ML estimates (not first-principles results)

* 27.9Al2O3–27.1Ga2O3–45HfO2 glass (mol%): ML-r2SCAN with HSE06's shift (remark: a learned potential made the glass; this method failed a lab check) estimated Tauc band gap 5.00 eV
* amorphous Si64Li25B11 oxide: ML-r2SCAN with HSE06's shift (remark: a learned potential made the glass; this method failed a lab check) estimated Tauc band gap 7.14 eV
* 62HfO2–31ZrO2–4.3La2O3–2.7Al2O3 glass (mol%): ML-r2SCAN with HSE06's shift (remark: a learned potential made the glass; this method failed a lab check) estimated Tauc band gap 5.33 eV
* amorphous Sb32Ge34Ga9S25: ML-r2SCAN with HSE06's shift (remark: a learned potential made the glass; this method failed a lab check) estimated Tauc band gap 0.37 eV